According to ML-r²SCAN+rVV10, Cs3Al5H5Pt2 in P2/m, no. 10 has a plasma frequency of 2.4 eV.
According to ML-r²SCAN+rVV10, Y20Bi9P3 in Cmcm has a plasma frequency of 1.6 eV.
According to ML-r²SCAN, Ca3La5Mg7Zn3Si6 in Cm has a plasma frequency of 1.8 eV.
At the ML-r²SCAN+rVV10 level, AgAuBiTe3 in P21/m shows a plasma frequency of 3.0 eV.